{"compound": "BaTiSO6", "space_group": "P312", "method": "ML-DFT (r2SCAN)", "vibrational free energy (200 K) [meV/atom]": 69.5}
{"compound": "SrCuIn2", "space_group": "Cmcm", "method": "ML-DFT (r2SCAN)", "interband ε2 (2 eV)": 19.4}
{"compound": "Fe2MoO6", "space_group": "Cmc2_1", "method": "ML-r2SCAN+U", "density [g/cm³]": 3.88}
{"compound": "MgZn2B7IO13", "space_group": "Cc", "method": "ML-r2SCAN+U shifted to the HSE06 gap", "refractive index at long wavelengths": 1.75}
{"compound": "NaSr3(HVO4)2(VO4)", "space_group": "C2/c", "method": "ML-r2SCAN+SOC", "conduction spin splitting [meV]": 0.0}
{"compound": "Rb3NiP2", "space_group": "F-43m", "method": "ML-r2SCAN+rVV10", "daylight through a 10 nm film [%]": 68.6}
{"compound": "Cd4SnBi2Te2Se6", "space_group": "C2/m", "method": "ML-r2SCAN+rVV10", "gap slope with pressure [meV/GPa]": -37}
{"compound": "Na2Li3Mn5S4O6", "space_group": "Cmc2_1", "system": "300 K", "method": "ML-r2SCAN+U", "heat capacity weighted anharmonic linewidth percent of frequency": 3.72}
{"compound": "Pt3Cu12Au", "space_group": "P4/mmm", "method": "ML-DFT (r2SCAN)", "mean interband ε2 from 800 to 2500 nm": 33.2}
{"compound": "HfPt6Al", "space_group": "P4/mmm", "method": "ML-DFT (r2SCAN)", "formation energy with spin-orbit coupling [eV/atom]": -0.92}
{"compound": "Pd2InSn", "space_group": "Imma", "method": "ML-DFT (r2SCAN)", "interband ε2 (1.25 eV)": 27.8}
{"compound": "GeV4O4S4", "space_group": "C2", "method": "ML-r2SCAN shifted to the HSE06 gap", "direct absorption at 589 nm [per μm]": 9.2}
{"compound": "PaICl6", "space_group": "C2/m", "method": "ML-r2SCAN+rVV10", "estimated least direct gap with spin-orbit coupling [eV]": 1.67}
{"compound": "ThRh3(100)/NbBO4(110) stack", "method": "ML-r2SCAN+rVV10 with HSE06 band edges", "remark": "this method failed a lab check", "hole barrier [eV]": 3.73}
{"compound": "Ca4Y2S6O25", "space_group": "P-3", "method": "ML-DFT (r2SCAN)", "hole mass (in the ab plane) [m_e]": 19.6}
{"compound": "LaHTe", "space_group": "P6_3/mmc", "method": "ML-r2SCAN+SOC", "valence spin splitting coefficient α [eV Å]": 0.0000}
{"compound": "Na3LuF6", "space_group": "P2_1/c", "method": "ML-r2SCAN shifted to the HSE06 gap", "estimated onset above band gap [eV]": 0.190}
{"compound": "Sc3SnAuS7", "space_group": "R3", "method": "ML-DFT (r2SCAN)", "largest longitudinal e [C/m²]": 0.55}
{"compound": "MgCl2(0001) grown on MoO3(100)", "method": "ML-r2SCAN+rVV10", "interface dipole [eV]": -0.04}
{"compound": "Cu3In4Al", "space_group": "I4/mmm", "method": "ML-DFT (r2SCAN)", "colour CIELAB (L*)": 91.4}
{"compound": "ordered Na1.5Li0.5BeBr4", "space_group": "C2", "system": "300 K", "method": "ML-r2SCAN+U", "four phonon percent of heat carrying phonons scattering": 19.3}
{"compound": "LaIrCl6", "space_group": "R-3", "method": "ML-DFT (r2SCAN)", "electron mass (along c) [m_e]": 2.32}
{"compound": "Ti3Co2Al", "space_group": "P4/mmm", "method": "ML-DFT (r2SCAN)", "permittivity at 633 nm (ε1)": 9.0}
{"compound": "Y6Ga3Fe12Pt25", "space_group": "P4/mmm", "method": "ML-DFT (r2SCAN)", "permittivity at 633 nm (ε2)": 25.4}